## Zr5C2 [R-3m]
ML-r2SCAN results
estimated band gap: 0.00 eV

## WB6C6N6 [R-3]
ML-r2SCAN results
estimated band gap: 0.16 eV